According to ML-r²SCAN, La3Ga3Ir8 (Immm, No. 71) has an ωp of 2.72 eV.